SrCu2Ir (P4/m) / ML-DFT (r2SCAN) / plasma frequency 3.22 eV
Sr5Au6 (Cmmm) / ML-DFT (r2SCAN) / plasma frequency 3.69 eV
tetragonal ScFe2In4 (I4/mmm, #139) / ML-DFT (r2SCAN) / plasma frequency 3.00 eV
Tm2Pt8As (I-4m2) / ML-DFT (r2SCAN) / plasma frequency 3.07 eV
La6P2Se3Bi (C2/m) / ML-r2SCAN+rVV10 / plasma frequency 3.13 eV
orthorhombic BeZnCu4 (Pca2_1, #29) / ML-DFT (r2SCAN) / plasma frequency 7.51 eV
trigonal RhSiSe (P3m1, #156) / ML-r2SCAN+rVV10 / plasma frequency 4.46 eV
Sr2Co3Si (R-3m) / ML-DFT (r2SCAN) / plasma frequency 2.61 eV
orthorhombic LaMoTi2N4 (Cmcm, #63) / ML-DFT (r2SCAN) / plasma frequency 2.66 eV
tetragonal ScTiIn4Al2 (I4_1/amd, #141) / ML-DFT (r2SCAN) / plasma frequency 3.75 eV
monoclinic Sr4NiCoFe2Te12 (Cm, #8) / ML-r2SCAN+U / plasma frequency 2.10 eV
orthorhombic TaNb3Ni2 (Fmm2, #42) / ML-DFT (r2SCAN) / plasma frequency 3.82 eV
Eu3CuFe4O12 (Amm2) / ML-r2SCAN+U / plasma frequency 0.80 eV
SnCu2Zn3 (P6/mmm) / ML-DFT (r2SCAN) / plasma frequency 6.93 eV
rhombohedral SrLaAg4Sn2 (R3m, #160) / ML-DFT (r2SCAN) / plasma frequency 3.22 eV
trigonal Hf8Sc2Tl2C3S11 (P-3m1, #164) / ML-r2SCAN+rVV10 / plasma frequency 2.88 eV
orthorhombic YSc10Si7 (Cmcm, #63) / ML-DFT (r2SCAN) / plasma frequency 1.63 eV
tetragonal SmFe2Co2B4 (P4/mmm, #123) / ML-DFT (r2SCAN) / plasma frequency 2.40 eV
tetragonal SrTcRuGe2 (I-4m2, #119) / ML-DFT (r2SCAN) / plasma frequency 3.41 eV
orthorhombic Hf2AgIn (Pmmn, #59) / ML-DFT (r2SCAN) / plasma frequency 3.65 eV
Y6Al6Si4Ag4Pd5 (Imm2) / ML-DFT (r2SCAN) / plasma frequency 2.99 eV
rhombohedral Mn4SnSb5P2 (R-3m, #166) / ML-r2SCAN+rVV10 / plasma frequency 3.26 eV
tetragonal CuPtSe2 (P-4m2, #115) / ML-DFT (r2SCAN) / plasma frequency 3.69 eV
PuZnGa6Pt (C2/m) / ML-DFT (r2SCAN) / plasma frequency 2.86 eV
AgPt3P (P4mm) / ML-DFT (r2SCAN) / plasma frequency 5.52 eV
Ca2RhGa3 (P2/m) / ML-DFT (r2SCAN) / plasma frequency 4.10 eV
trigonal TaMn3VCr3Ga4C4 (P3m1, #156) / ML-DFT (r2SCAN) / plasma frequency 2.10 eV
trigonal Li6Ga2Sn (P-3m1, #164) / ML-DFT (r2SCAN) / r2SCAN plasma frequency 4.61 eV
orthorhombic Li2Y6Lu3Ge6 (Cmcm, #63) / ML-DFT (r2SCAN) / plasma frequency 1.59 eV
tetragonal InRhGa6 (P4/mmm, #123) / ML-DFT (r2SCAN) / plasma frequency 6.28 eV
tetragonal CaYPd4Zn2 (P4/mmm, #123) / ML-DFT (r2SCAN) / plasma frequency 5.28 eV
rhombohedral Mg2HfCo9 (R-3m, #166) / ML-DFT (r2SCAN) / plasma frequency 4.01 eV